crystal & symmetry & theory & result \\
\hline
orthorhombic La1 Mn1 P1 & Pnma & ML-r²SCAN, quasi-harmonic to first order & average linear CTE at 300 K (r2SCAN) 12.3 ×10⁻⁶ K⁻¹ \\
cubic Ac2 Be1 O4 & Fd-3m & ML-r²SCAN, quasi-harmonic to first order & average linear CTE at 300 K (r2SCAN) 10.4 ×10⁻⁶ K⁻¹ \\
orthorhombic Ca1 Dy1 In1 Se4 & Pnma & ML-r²SCAN, quasi-harmonic to first order & average linear CTE at 300 K (r2SCAN) 9.6 ×10⁻⁶ K⁻¹ \\
monoclinic Hf11 N19 S14 Ti14 & P2$_{1}$/m & ML-r²SCAN, quasi-harmonic to first order & average linear CTE at 300 K (r2SCAN) 7.3 ×10⁻⁶ K⁻¹ \\
monoclinic Ac1 O4 P1 & P2/c & ML-r²SCAN & average linear thermal expansivity at T = 300 K 7.8 ×10⁻⁶ K⁻¹ \\
triclinic O15 Pb2 Rb4 Si1 U3 & P-1 & ML-r²SCAN, quasi-harmonic to first order & average linear CTE at 300 K (r2SCAN) 12.3 ×10⁻⁶ K⁻¹ \\
rhombohedral Ca1 Hf1 O6 Sc2 & R3 & ML-r²SCAN & average linear thermal expansivity at T = 300 K 7.1 ×10⁻⁶ K⁻¹ \\
TeO3 & Pnma & ML-r²SCAN+rVV10 & average linear thermal expansivity at T = 300 K 7.0 ×10⁻⁶ K⁻¹ \\
Al4SbAs3 & P-43m & ML-r²SCAN+rVV10 & average linear thermal expansivity at T = 300 K 4.4 ×10⁻⁶ K⁻¹ \\
rhombohedral Cr3 Cu4 Sc1 & R-3m & ML-r²SCAN, quasi-harmonic to first order & average linear CTE at 300 K (r2SCAN) 14.4 ×10⁻⁶ K⁻¹ \\
tetragonal Ca2 Hf3 Mg5 Nb2 & P-42m & ML-r²SCAN, quasi-harmonic to first order & average linear CTE at 300 K (r2SCAN) 12.4 ×10⁻⁶ K⁻¹ \\
monoclinic CrCl$_{3}$·6H$_{2}$O & C2/c & ML-r²SCAN, quasi-harmonic to first order & average linear CTE at 300 K (r2SCAN) 22.5 ×10⁻⁶ K⁻¹ \\